ML-r2SCAN predicts that Y2MoO6 (No. 19) (absolute temperature 300 K) has a specific-heat-weighted anharmonic phonon linewidth in percent of frequency of 2.66.

ML-r²SCAN+rVV10 gives AgZn2GaSe4 (No. 121) (absolute temperature 300 K) a specific-heat-weighted anharmonic phonon linewidth in percent of frequency of 2.12.

ML-r2SCAN gives KLiU2S5 (I4/mcm) (at 300 K) a specific-heat-weighted anharmonic phonon linewidth in percent of frequency of 3.63.

ML-r²SCAN+U predicts that ordered Ba0.75Ca0.25O (No. 216) (absolute temperature 300 K) has a specific-heat-weighted anharmonic phonon linewidth in percent of frequency of 5.01.

ML-r²SCAN+rVV10 gives Cd2GeO4 (No. 70) (absolute temperature 300 K) a specific-heat-weighted anharmonic phonon linewidth in percent of frequency of 3.08.

ML-r²SCAN+U predicts that MgMo3F20 (No. 2) (absolute temperature 300 K) has a specific-heat-weighted anharmonic phonon linewidth in percent of frequency of 5.50.

ML-r²SCAN+rVV10 gives Ra3In2As4 (No. 15) (absolute temperature 300 K) a specific-heat-weighted anharmonic phonon linewidth in percent of frequency of 2.39.

ML-r2SCAN predicts that Ba3ZrHf2O9 (No. 194) (absolute temperature 300 K) has a specific-heat-weighted anharmonic phonon linewidth in percent of frequency of 2.97.

ML-r²SCAN+rVV10 predicts that Ba2Ga4Si3Se2S12 (P3121) (at 300 K) has a specific-heat-weighted anharmonic phonon linewidth in percent of frequency of 1.54.

ML-r2SCAN predicts that RaSrO2 (No. 14) (absolute temperature 300 K) has a specific-heat-weighted anharmonic phonon linewidth in percent of frequency of 5.87.

ML-r²SCAN+rVV10 gives BaMgMnBi2Se6 (No. 63) (absolute temperature 300 K) a specific-heat-weighted anharmonic phonon linewidth in percent of frequency of 5.97.

ML-r²SCAN+U gives Mn4BiIr4Se3O24 (No. 9) (absolute temperature 300 K) a specific-heat-weighted anharmonic phonon linewidth in percent of frequency of 2.74.

ML-r²SCAN+rVV10 gives SrPuP2O8 (No. 135) (absolute temperature 300 K) a specific-heat-weighted anharmonic phonon linewidth in percent of frequency of 2.02.

ML-r2SCAN gives Cu2MgSnS4 (I-42m) (at 300 K) a specific-heat-weighted anharmonic phonon linewidth in percent of frequency of 2.59.

ML-r2SCAN gives Ba7Ta4Sn3H2O22 (No. 2) (absolute temperature 300 K) a specific-heat-weighted anharmonic phonon linewidth in percent of frequency of 2.40.

ML-r2SCAN gives Li3ScO3 (No. 162) (absolute temperature 300 K) a specific-heat-weighted anharmonic phonon linewidth in percent of frequency of 2.72.